Surrogate-model predictions for materials that may not exist

Q: What does ML-r²SCAN give for Rh2NiGa (P63/mmc)?
A: The transverse sound speed is 2.7 km/s.

Q: What does ML-r²SCAN give for Ba2(SiO3)H2 (Pbcn)?
A: The transverse sound speed is 2.4 km/s.

Task: estimate the ML-r2SCAN+U result for 6H hexagonal perovskite Ba₃Cr₂MoO₉.
Answer: transverse sound speed 3.7 km/s

Task: estimate the ML-r²SCAN result for La₆TiSn₂Se₁₄ (P3).
Answer: transverse sound speed 2.0 km/s

Task: estimate the ML-r2SCAN+rVV10 result for YScNi (C2/m).
Answer: transverse sound speed 2.2 km/s

Task: estimate the ML-r²SCAN result for La₆MgMn₆Cu₃Ge₁₂ (P4mm).
Answer: transverse sound speed 2.8 km/s

Task: estimate the ML-r²SCAN result for FeCoPtSn (P4mm).
Answer: transverse sound speed 2.1 km/s

Q: What does ML-r²SCAN give for TmIn₃ (Pm3̄m)?
A: The transverse sound speed is 1.7 km/s.

Task: estimate the ML-r²SCAN result for Dy₂Pd₂Cu (P4/mbm).
Answer: transverse sound speed 1.6 km/s

Q: What does ML-r²SCAN give for Co2AgSn2 (P-3m1)?
A: The transverse sound speed is 2.3 km/s.

Q: What does ML-r²SCAN give for Ti₁₁Fe₄Sb₃Ru₇ (P6̄m2)?
A: The transverse sound speed is 3.3 km/s.

Q: What does ML-r²SCAN give for Y₄Ni₂PtAu (R3̄m)?
A: The transverse sound speed is 2.0 km/s.

Task: estimate the ML-r2SCAN+rVV10 result for C₆Br₂NF₉ (P2₁/c).
Answer: transverse sound speed 1.4 km/s

Task: estimate the ML-r²SCAN result for Ga3Ti2Al18 (Fd-3m).
Answer: transverse sound speed 4.0 km/s

Task: estimate the ML-r²SCAN result for Ti₂Pd₃ (C2/m).
Answer: transverse sound speed 2.3 km/s

Task: estimate the ML-r²SCAN result for Sc₂Ni₃Ir (R3̄m).
Answer: transverse sound speed 2.8 km/s

Q: What does ML-r²SCAN give for NaScMo2O8 (P-3m1)?
A: The transverse sound speed is 2.6 km/s.

Q: What does ML-r²SCAN give for Pt₇ZnBi₂Si₂ (I4/mmm)?
A: The transverse sound speed is 1.9 km/s.

Task: estimate the ML-r²SCAN result for YMnNb₂ (Cmcm).
Answer: transverse sound speed 2.3 km/s

Task: estimate the ML-r²SCAN result for VMn2Ga5 (I4/mmm).
Answer: transverse sound speed 3.0 km/s

Q: What does ML-r²SCAN give for SrRaHf₂O₆ (Pmc2₁)?
A: The transverse sound speed is 3.3 km/s.

Task: estimate the ML-r²SCAN result for WMnGaSi (P4/nmm).
Answer: transverse sound speed 3.2 km/s

Task: estimate the ML-r²SCAN result for Ca₂Mg₄TiZnAg₂ (I4mm).
Answer: transverse sound speed 2.4 km/s

Task: estimate the ML-r²SCAN result for Ti₃VRu₂ (P4/mmm).
Answer: transverse sound speed 3.6 km/s

Q: What does ML-r²SCAN give for Co2NiGaSn2 (Cmmm)?
A: The transverse sound speed is 2.8 km/s.

Q: What does ML-r2SCAN+U give for SnMgF₆ (Fm3̄m)?
A: The transverse sound speed is 3.4 km/s.

Q: What does ML-r²SCAN give for Ca2RhSi2 (C2/m)?
A: The transverse sound speed is 3.5 km/s.

Q: What does ML-r2SCAN+U give for Bi₃InTi₄O₁₄ (R3̄m)?
A: The transverse sound speed is 3.4 km/s.

Q: What does ML-r²SCAN give for Ni3FeP4 (I-4m2)?
A: The transverse sound speed is 3.7 km/s.

Q: What does ML-r2SCAN+rVV10 give for C₁₂H₉Br₂N₃Pb (P1̄)?
A: The transverse sound speed is 1.4 km/s.

Task: estimate the ML-r²SCAN result for Mg₂Rh₃IrAs₄ (P4̄m2).
Answer: transverse sound speed 1.9 km/s

Q: What does ML-r²SCAN give for LuAl₇Ga₅Co₂S (Imm2)?
A: The transverse sound speed is 3.4 km/s.